At the ML-DFT (r2SCAN) level, rhombohedral Tb₂MoRu₃ [No. 166] shows a Drude plasma energy ħΩ_p of 4.26 eV.
According to ML-DFT (r2SCAN), Cu2Au3Al2 [Pm] has a Drude plasma energy ħΩ_p of 6.52 eV.
At the ML-DFT (r2SCAN) level, Tb2HoTi4Ga2Fe2Ni [P-6m2] shows a Drude plasma energy ħΩ_p of 2.19 eV.
At the ML-DFT (r2SCAN) level, orthorhombic Al₂PdN [No. 63] shows a Drude plasma energy ħΩ_p of 4.74 eV.
At the ML-DFT (r2SCAN) level, Nb5Cr5Si11Ge11 [Pm] shows a Drude plasma energy ħΩ_p of 1.79 eV.
According to ML-DFT (r2SCAN), CuZr2Se4 [P2/m] has a Drude plasma energy ħΩ_p of 3.13 eV.
According to ML-DFT (r2SCAN), La2YPo3 [Pbca] has a Drude plasma energy ħΩ_p of 3.38 eV.
According to ML-DFT (r2SCAN), cubic YScFe₁₀B₄ [No. 216] has a Drude plasma energy ħΩ_p of 2.71 eV.
At the ML-DFT (r2SCAN) level, trigonal TlTi₆Te₈ [No. 147] shows a Drude plasma energy ħΩ_p of 1.43 eV.
According to ML-DFT (r2SCAN), tetragonal Ba₂MgIn₅ [No. 139] has a Drude plasma energy ħΩ_p of 4.52 eV.
According to ML-DFT (r2SCAN), tetragonal ZrPt₅Zn₄ [No. 123] has a Drude plasma energy ħΩ_p of 5.80 eV.
According to ML-DFT (r2SCAN), NiPtSi2 [Pmc21] has a Drude plasma energy ħΩ_p of 4.69 eV.